Q: What does ML-r2SCAN+rVV10 shifted to the HSE06 gap give for Na3BiS3 in P21/m?
A: The efficiency of an ideal solar cell 0.5 μm thick by direct absorption is 6 %.

Q: What does ML-r2SCAN+U shifted to the HSE06 gap give for MgPt(BO₃)₂ in R3̄?
A: The efficiency of an ideal solar cell 0.5 μm thick by direct absorption is 0 %.

Q: What does ML-r2SCAN+U shifted to the HSE06 gap give for CuVO₄ in Pbcn?
A: The efficiency of an ideal solar cell 0.5 μm thick by direct absorption is 20 %.

Task: estimate the ML-r2SCAN shifted to the HSE06 gap result for CsGdNb2O7 in P4/mmm.
Answer: efficiency of an ideal solar cell 0.5 μm thick by direct absorption 0 %

Task: estimate the ML-r2SCAN+rVV10 shifted to the HSE06 gap result for Na2H4WSe6 in C2/c.
Answer: efficiency of an ideal solar cell 0.5 μm thick by direct absorption 20 %

Task: estimate the ML-r2SCAN+rVV10 shifted to the HSE06 gap result for Ba3ScSb3 in Cmce.
Answer: efficiency of an ideal solar cell 0.5 μm thick by direct absorption 28 %

Task: estimate the ML-r2SCAN shifted to the HSE06 gap + SOC result for CsNaTlSb in Imm2.
Answer: efficiency of an ideal solar cell 0.5 μm thick by direct absorption 9 %

Q: What does ML-r2SCAN+rVV10 shifted to the HSE06 gap give for Cs₂NaBi₂Br₉ in P321?
A: The efficiency of an ideal solar cell 0.5 μm thick by direct absorption is 2 %.

Q: What does ML-r2SCAN shifted to the HSE06 gap give for Ti₈Fe₂Ru₃O₂₄ in P1̄?
A: The efficiency of an ideal solar cell 0.5 μm thick by direct absorption is 26 %.

Q: What does ML-r2SCAN shifted to the HSE06 gap give for La3SmP20 in I-43m?
A: The efficiency of an ideal solar cell 0.5 μm thick by direct absorption is 21 %.

Q: What does ML-r2SCAN+rVV10 shifted to the HSE06 gap give for CdNp2At6 in P-31m?
A: The efficiency of an ideal solar cell 0.5 μm thick by direct absorption is 13 %.

Task: estimate the ML-r2SCAN shifted to the HSE06 gap result for GaCrF₅ in Immm.
Answer: efficiency of an ideal solar cell 0.5 μm thick by direct absorption 0 %

Q: What does ML-r2SCAN shifted to the HSE06 gap give for PuH₂S in R3m?
A: The efficiency of an ideal solar cell 0.5 μm thick by direct absorption is 25 %.

Task: estimate the ML-r2SCAN shifted to the HSE06 gap result for Rb₆B₆Se₇S₁₄ in P1.
Answer: efficiency of an ideal solar cell 0.5 μm thick by direct absorption 3 %

Task: estimate the ML-r2SCAN+U shifted to the HSE06 gap result for Pb₂W(PO₄)(P₂O₇) in P3.
Answer: efficiency of an ideal solar cell 0.5 μm thick by direct absorption 2 %

Q: What does ML-r2SCAN shifted to the HSE06 gap give for Ho₂RhO₄ in I4̄?
A: The efficiency of an ideal solar cell 0.5 μm thick by direct absorption is 26 %.

Task: estimate the ML-r2SCAN shifted to the HSE06 gap result for Li₂Cu₂PuS₄ in C2/m.
Answer: efficiency of an ideal solar cell 0.5 μm thick by direct absorption 25 %

Q: What does ML-r2SCAN+rVV10 shifted to the HSE06 gap give for C₉H₁₅N₃O₆Se in P1̄?
A: The efficiency of an ideal solar cell 0.5 μm thick by direct absorption is 1 %.

Task: estimate the ML-r2SCAN+U shifted to the HSE06 gap result for Na₃Fe₂IrRuO₈ in P1̄.
Answer: efficiency of an ideal solar cell 0.5 μm thick by direct absorption 28 %

Q: What does ML-r2SCAN+rVV10 shifted to the HSE06 gap give for Rb2Ca2SbP in P4mm?
A: The efficiency of an ideal solar cell 0.5 μm thick by direct absorption is 14 %.

Task: estimate the ML-r2SCAN+rVV10 shifted to the HSE06 gap result for K₂NpBr₆ in P3̄1m.
Answer: efficiency of an ideal solar cell 0.5 μm thick by direct absorption 1 %

Task: estimate the ML-r2SCAN+rVV10 shifted to the HSE06 gap result for Zr2NI3 in C2/m.
Answer: efficiency of an ideal solar cell 0.5 μm thick by direct absorption 13 %

Q: What does ML-r2SCAN+rVV10 shifted to the HSE06 gap give for CrPbBr3 in C2/m?
A: The efficiency of an ideal solar cell 0.5 μm thick by direct absorption is 11 %.

Task: estimate the ML-r2SCAN+rVV10 shifted to the HSE06 gap result for Mg2SrSe3 in Fddd.
Answer: efficiency of an ideal solar cell 0.5 μm thick by direct absorption 2 %

Q: What does ML-r2SCAN+rVV10 shifted to the HSE06 gap give for K₄OI₂ in I4/mmm?
A: The efficiency of an ideal solar cell 0.5 μm thick by direct absorption is 8 %.

Task: estimate the ML-r2SCAN+rVV10 shifted to the HSE06 gap result for KLi₃Al₄Se₆ in C2/m.
Answer: efficiency of an ideal solar cell 0.5 μm thick by direct absorption 3 %

Q: What does ML-r2SCAN+U shifted to the HSE06 gap give for BiCoO3F in P21/c?
A: The efficiency of an ideal solar cell 0.5 μm thick by direct absorption is 25 %.

Q: What does ML-r2SCAN shifted to the HSE06 gap + SOC give for Zr₂Ru₃Se₂ in R3m?
A: The efficiency of an ideal solar cell 0.5 μm thick by direct absorption is 22 %.

Q: What does ML-r2SCAN+U+rVV10 shifted to the HSE06 gap give for Rb₆Co₂S₃Br₁₅O₄F₃ in Pnma?
A: The efficiency of an ideal solar cell 0.5 μm thick by direct absorption is 2 %.

Task: estimate the ML-r2SCAN+rVV10 shifted to the HSE06 gap result for C₁₄H₁₅ClN₄O₄ in P1̄.
Answer: efficiency of an ideal solar cell 0.5 μm thick by direct absorption 2 %

Task: estimate the ML-r2SCAN+rVV10 shifted to the HSE06 gap result for C₁₆H₁₈N₂ in P1̄.
Answer: efficiency of an ideal solar cell 0.5 μm thick by direct absorption 0 %

Task: estimate the ML-r2SCAN+rVV10 shifted to the HSE06 gap result for K₂TlInS₄ in I4̄2m.
Answer: efficiency of an ideal solar cell 0.5 μm thick by direct absorption 6 %